Neural-network predictions for real and hypothetical materials (not calculations):

| Compound | Space group | Functional | Free-carrier plasma frequency [eV] |
|---|---|---|---|
| Y$_6$La$_5$Au | Cmmm | ML-r2SCAN | 2.33 |